Estimates, from a fitted model

Key facts about LiHoO2
• ML-estimated heat of formation: -3.25 eV/atom